Provenance: each value below was estimated by a machine-learned model emulating the named method, and none was calculated or measured. Some random noise has been added.

In surrogate hybrid DFT (HSE06), the incremental binding energy (separate cluster and interstitial minus the combined complex, all neutral) associated with an extra Mo atom between lattice sites held at a vacant site bordered by one Bi in substitutional positions in diamond-cubic Ge is about 2.3 eV.
For the pairing energy for neutral pair from neutral constituents (positive means attraction) for a complex of a substitutional Zn atom and a B interstitial (Zn$_\text{Si}$–B$_\text{i}$) in diamond cubic Si (Fd$\bar{3}$m), the surrogate hybrid DFT (HSE06) value is 2.55 eV.
The surrogate hybrid DFT (HSE06) result for the capture energy (drop in energy on adding one neutral interstitial to the neutral cluster) of the complex formed when the Fe interstitial joins a single MgV defect in germanium is 2.2 eV.
Here the complex binding energy for neutral pair from neutral constituents (isolated defects minus complex) for the Ru–Li complex (Ru_i–Li_Ge) in zincblende SiGe (ordered mixed crystal) is given by surrogate hybrid DFT (HSE06) as 2.5 eV.
For a Pd–Bi defect pair (Pd_Si–Bi_Si) in zincblende GeSi (ordered mixed crystal), surrogate hybrid DFT (HSE06) gives the pair binding energy (energy released on pairing) for neutral pair from neutral constituents as 1.79 eV.
For the binding energy E_b (neutral pair from neutral constituents, positive if bound) for a defect pair of a tantalum interstitial defect and substitutional aluminum on the germanium site (Ta_{i}–Al_{Ge}) in zinc-blende Si0.5Ge0.5 (F-43m, long-range-ordered alloy), the surrogate hybrid DFT (HSE06) value is 1.5 eV.
We consider a Co–N defect pair (Co_Si–N_i) in zinc blende Si0.5Ge0.5 (an ordered alloy), for which the surrogate hybrid DFT (HSE06) binding energy (> 0 is attractive) for neutral defects is about 1.6 eV.
This section concerns the Mn_{Si}–S_{i} complex in zinc-blende Si0.5Ge0.5 (an ordered alloy), whose binding energy (positive if they attract) (between neutral defects) in surrogate hybrid DFT (HSE06) is 1.5 eV.
Based on surrogate hybrid DFT (HSE06), the attachment energy (one extra neutral interstitial joining a neutral cluster, positive if bound) for an extra Mo atom between lattice sites held at a vacancy with four Mg on neighbouring lattice sites in Si-I is estimated at 2.6 eV.
For the dopant-decorated vacancy Ge2BeV in diamond cubic Si, the total neutral-cluster binding energy at the surrogate hybrid DFT (HSE06) level of theory is 2.5 eV.
For the binding energy (positive if they attract) (between neutral defects) of a nitrogen–nitrogen defect pair (N_Si–N_i) in zinc-blende Si0.5Ge0.5 (No. 216, long-range-ordered alloy), surrogate hybrid DFT (HSE06) yields 1.66 eV.
Using surrogate hybrid DFT (HSE06), we find that the complex binding energy for neutral defects (positive = bound) for a hafnium–niobium defect pair (Hf<sub>i</sub>–Nb<sub>Ge</sub>) in zinc-blende SiGe (alloy in an ordered configuration) is 1.74 eV.
For an interstitial Al atom held at a vacant site bordered by one Zn in substitutional positions in Ge, surrogate hybrid DFT (HSE06) gives the attachment energy (one extra neutral interstitial joining a neutral cluster, positive if bound) as 4.6 eV.
We report the surrogate hybrid DFT (HSE06) binding energy Eb (positive means attraction) for neutral pair from neutral constituents for the Ru_i–Ge_Si center in diamond cubic Si as -0.1 eV.
In the surrogate hybrid DFT (HSE06) description of a substitutional Ag impurity neighboring a substitutional Cl impurity (Ag_Si–Cl_Si) in diamond cubic Si, the E_bind (neutral defects, isolated defects minus complex) is 2.8 eV.
For the Cr-Pd pair ($\mathrm{Cr_{Si}}$–$\mathrm{Pd_{i}}$) in zincblende SiGe (F$\bar{4}$3m, ordered mixed crystal), we find the surrogate hybrid DFT (HSE06) E$_b$ (neutral defects, positive if bound) to be about 2.0 eV.
